Estimates, from a fitted model

For each compound: ML-estimated static relative permittivity; ML-estimated bandgap [eV]; ML-estimated room-temperature thermal conductivity [W/mK]
thulium tantalate (TmTaO4) is 16.8 5.08 2.88
europium orthotantalate (EuTaO4) is 18.4 4.40 4.46
Sc0.92Y0.08N is 51 1.27 11.9
Cr3Pb7O17 is 22.3 2.28 1.27
Ca3Sr2Ta4O15 is 34.6 4.28 1.46
Ca4DyGa3O10 is 12.2 5.02 2.42
Sr6Ta4Zn4As2O25 is 18.7 4.26 1.27
DyYTe3 (Pnma) is 19.0 0.78 0.95